Estimated by a model fitted to DFT

formula & method & remark & work of separation [J/m²] \\
\hline
CaMg$_{2}$Sb$_{2}$(0001) with a TiB(001) overlayer & ML-predicted r²SCAN+rVV10 & this method failed a lab check: work of separation & 1.84 \\
Cd(0001) on top of rock salt-structured TiN(001) & ML-predicted r²SCAN+rVV10 & this method has passed no lab check, and failed one on pairs that react & 0.94 \\